Estimated by a model fitted to DFT

film of Rh(001) on B-terminated CuAl2-structured Mo2B(001) | ML-r2SCAN+rVV10 (remark: this method has passed no lab check, and failed one on pairs that react) | W_sep 5.4 J/m²